# Values estimated by a neural network for known or invented materials

crystal & space group & method & result \\
\hline
tetragonal Rb3Ce(PO4)2 & P-421m & ML-r2SCAN+U shifted to the HSE06 gap & refractive index at 589 nm (along c) 1.60 \\
tetragonal NaPu4S5 & I4/m & ML-r2SCAN+rVV10 & cohesive energy 5.16 eV/atom \\